I4/mmm Bi2O2Se(101) on P-3m1 BaMg2P2(0001)
functional: ML-r2SCAN+rVV10 with HSE06 band edges
VBM of Bi2O2Se relative to BaMg2P2: -0.71 eV